Fr₃LaBi₂O₆ (space group P-3m1, #164) | ML-r2SCAN+rVV10 | shear modulus of elasticity: 17.9 GPa
Si/Si₀.₈₄₃₇₅Ge₀.₀₆₂₅Sn₀.₀₉₃₇₅ heterojunction (substrate: Si(001)) | ML-HSE06+SOC (remark: this method failed a lab check) | valence-band edge of Si above that of Si₀.₈₄₃₇₅Ge₀.₀₆₂₅Sn₀.₀₉₃₇₅: -0.46 eV